Estimated by a model fitted to DFT

With estimated r²SCAN+rVV10, we obtain for Ag (110) on a ZrSe3 (001) substrate (remark: this method failed a lab check: work of separation) a W_sep of 1 J/m².
With estimated r²SCAN+rVV10, we obtain for Pd (111) on a LiCl (001) substrate (remark: this method failed a lab check: a work of adhesion's change between two substrates) a W_sep of 0.6 J/m².
Calculations on I4/mmm VNi3(001) on Im-3m V(111) with estimated r²SCAN+rVV10 yield a W_sep of 5.1 J/m².
Calculations on W2C (010) on a fcc Co (111) substrate with estimated r²SCAN+rVV10 yield a W_sep of 4.9 J/m².